# Properties predicted by machine learning (not first-principles results)

ML-HSE06+SOC run on InAs0.9375Sb0.0625/Zn0.3125Mg0.6875Se0.4375Te0.5625 interface, (001) orientation, at the in-plane lattice constant of In0.75Al0.25As finished: estimated bandgap of InAs0.9375Sb0.0625 = 0.232 eV
ML-HSE06+SOC run on AlAs0.6875Sb0.3125/Ge interface, (001) orientation, at the in-plane lattice constant of GaAs finished: estimated bandgap of AlAs0.6875Sb0.3125 = 1.31 eV
ML-HSE06+SOC run on Ge0.875Sn0.125/Al0.75Ga0.25P interface, (001) orientation, at the in-plane lattice constant of GaAs finished: estimated bandgap of Ge0.875Sn0.125 = 0.327 eV
ML-HSE06+SOC run on MgS/Si on GaAs(001) finished: estimated bandgap of MgS = 4.43 eV
ML-HSE06+SOC run on In0.625Ga0.375As0.5625P0.4375/InAs0.5P0.5 interface, (001) orientation, at the in-plane lattice constant of MgSe finished: estimated bandgap of In0.625Ga0.375As0.5625P0.4375 = 0.88 eV
ML-HSE06+SOC run on Al0.375Ga0.625As0.6875P0.3125/In0.3125Al0.1875Ga0.5P on GaAs(001) finished: estimated bandgap of Al0.375Ga0.625As0.6875P0.3125 = 1.89 eV
ML-HSE06+SOC run on In0.6875Al0.0625Ga0.25As/InAs0.375P0.625 interface, (001) orientation, at the in-plane lattice constant of AlAs finished: estimated bandgap of In0.6875Al0.0625Ga0.25As = 0.63 eV
ML-HSE06+SOC run on Ge/In0.4375Ga0.5625As0.4375P0.5625 interface, (001) orientation, at the in-plane lattice constant of AlP finished: estimated bandgap of Ge = 0.66 eV
ML-HSE06+SOC run on Si0.28125Ge0.71875/Si0.71875Ge0.28125 interface, (001) orientation, at the in-plane lattice constant of Ge finished: estimated bandgap of Si0.28125Ge0.71875 = 0.77 eV
ML-HSE06+SOC run on ZnS0.625Te0.375/In0.125Al0.875P interface, (110) orientation, at the in-plane lattice constant of Ge finished: estimated bandgap of ZnS0.625Te0.375 = 1.97 eV
ML-HSE06+SOC run on In0.1875Ga0.8125As0.1875Sb0.8125/InAs0.6875P0.3125 interface, (001) orientation, at the in-plane lattice constant of InP finished: estimated bandgap of In0.1875Ga0.8125As0.1875Sb0.8125 = 0.456 eV
ML-HSE06+SOC run on In0.625Al0.375P/CdTe on In0.5625Al0.4375P(001) finished: estimated bandgap of In0.625Al0.375P = 2.28 eV
ML-HSE06+SOC run on In0.625Al0.375As/Al0.625Ga0.375As interface, (001) orientation, at the in-plane lattice constant of GaP finished: estimated bandgap of In0.625Al0.375As = 0.94 eV
ML-HSE06+SOC run on Al0.8125Ga0.1875As/AlP interface, (001) orientation, at the in-plane lattice constant of In0.25Ga0.75P finished: estimated bandgap of Al0.8125Ga0.1875As = 1.81 eV
ML-HSE06+SOC run on Si0.0625Ge0.9375/Si0.34375Ge0.65625 interface, (110) orientation, at the in-plane lattice constant of Ge finished: estimated bandgap of Si0.0625Ge0.9375 = 0.75 eV
ML-HSE06+SOC run on InAs/In0.625Al0.375Sb interface, (001) orientation, at the in-plane lattice constant of In0.75Ga0.25Sb finished: estimated bandgap of InAs = 0.084 eV